{"compound": "Fr₂HSb(0 1 0) slab", "space_group": "No. 62", "method": "ML-r2SCAN", "surface energy γ [J/m²]": 0.15}
{"compound": "As₃LaTm₂(0 1 0) slab", "space_group": "No. 71", "method": "ML-r2SCAN+rVV10", "surface energy γ [J/m²]": 0.90}
{"compound": "HSbTi₂(1 5 0) slab", "space_group": "No. 63", "method": "ML-r2SCAN", "surface energy γ [J/m²]": 1.07}
{"compound": "As₃Ni₄Sn(0 0 1) slab", "space_group": "No. 63", "method": "ML-r2SCAN", "surface energy γ [J/m²]": 1.03}
{"compound": "Ba₂MnO₆Ti(0001) slab", "space_group": "No. 166", "method": "ML-r2SCAN", "surface energy γ [J/m²]": 0.77}
{"compound": "iron palladium (FePd)", "space_group": "No. 187", "system": "(11-20) facet", "method": "ML-r2SCAN", "surface energy γ [J/m²]": 1.80}
{"compound": "ordered Mg₀.₇₅Cd₀.₂₅Te₀.₁₂₅S₀.₈₇₅(1 1 1) slab", "space_group": "No. 139", "method": "ML-r2SCAN", "surface energy γ [J/m²]": 0.47}
{"compound": "Co8Al7", "space_group": "I4/mmm", "system": "(101) surface", "method": "ML-r2SCAN", "surface energy γ [J/m²]": 2.53}
{"compound": "MgNdSi₂(1 1 2) slab", "space_group": "No. 141", "method": "ML-r2SCAN", "surface energy γ [J/m²]": 0.99}
{"compound": "cerium orthovanadate (CeVO₄)", "space_group": "No. 36", "system": "(1 5 0) facet", "method": "ML-r2SCAN", "surface energy γ [J/m²]": 0.76}
{"compound": "NbTc₄Ti₃(1 1 0) slab", "space_group": "No. 139", "method": "ML-r2SCAN", "surface energy γ [J/m²]": 2.83}
{"compound": "Mo", "space_group": "Im-3m", "system": "(211) surface", "method": "ML-r2SCAN", "surface energy γ [J/m²]": 3.31}
{"compound": "Be₁₂Mo(3 0 1) slab", "space_group": "No. 139", "method": "ML-r2SCAN", "surface energy γ [J/m²]": 2.55}
{"compound": "AlAu₂Cu₆(5 1 0) slab", "space_group": "No. 12", "method": "ML-r2SCAN", "surface energy γ [J/m²]": 1.31}
{"compound": "Fe₄GaNi₄OW₂(1 1 0) slab", "space_group": "No. 113", "method": "ML-r2SCAN", "surface energy γ [J/m²]": 2.18}
{"compound": "Ca₂NiPt₂(0001) slab", "space_group": "No. 164", "method": "ML-r2SCAN", "surface energy γ [J/m²]": 0.65}
{"compound": "AgCaSb₂V₂(1 1 0) slab", "space_group": "No. 15", "method": "ML-r2SCAN", "surface energy γ [J/m²]": 0.85}
{"compound": "Hf₂Ru₅SrW(0 1 0) slab", "space_group": "No. 20", "method": "ML-r2SCAN", "surface energy γ [J/m²]": 1.39}
{"compound": "Ho₂MgPb₃(1 1 5) slab", "space_group": "No. 38", "method": "ML-r2SCAN", "surface energy γ [J/m²]": 0.70}
{"compound": "As₂Au₂Yb(1 0 0) slab", "space_group": "No. 139", "method": "ML-r2SCAN", "surface energy γ [J/m²]": 0.45}
{"compound": "ordered BeSn₀.₅Si₀.₅N₂(2 1 0) slab", "space_group": "No. 7", "method": "ML-r2SCAN", "surface energy γ [J/m²]": 2.02}
{"compound": "CsCuMoS₄(1 0 0) slab", "space_group": "No. 82", "method": "ML-r2SCAN+rVV10", "surface energy γ [J/m²]": 0.22}
{"compound": "copper manganese tin selenide (Cu₂MnSnSe₄)", "space_group": "No. 121", "system": "(0 0 1) facet", "method": "ML-r2SCAN", "surface energy γ [J/m²]": 0.31}
{"compound": "As₂BaGe(1 1 0) slab", "space_group": "No. 122", "method": "ML-r2SCAN+rVV10", "surface energy γ [J/m²]": 0.63}
{"compound": "AgGaGeSe₄(1 0 5) slab", "space_group": "No. 82", "method": "ML-r2SCAN+rVV10", "surface energy γ [J/m²]": 0.59}
{"compound": "CoCl₂·2H₂O(2 0 -1) slab", "space_group": "No. 12", "method": "ML-r2SCAN", "surface energy γ [J/m²]": 0.20}
{"compound": "Ba3SiS5", "space_group": "I4/mcm", "system": "(101) surface", "method": "ML-r2SCAN", "surface energy γ [J/m²]": 0.54}
{"compound": "Nd5TeSe4", "space_group": "C2/m", "system": "(001) surface", "method": "ML-PBEsol", "surface energy γ [J/m²]": 0.85}
{"compound": "Al₄Pd₃Pt(0001) slab", "space_group": "No. 146", "method": "ML-r2SCAN", "surface energy γ [J/m²]": 1.71}
{"compound": "Ti4Fe3Co", "space_group": "R-3m", "system": "(01-15) surface", "method": "ML-r2SCAN", "surface energy γ [J/m²]": 2.57}
{"compound": "Cu₂Pd₆V(2-1-11) slab", "space_group": "No. 162", "method": "ML-r2SCAN", "surface energy γ [J/m²]": 1.58}
{"compound": "Ge₅Mg₁₂(11-20) slab", "space_group": "No. 155", "method": "ML-r2SCAN", "surface energy γ [J/m²]": 0.74}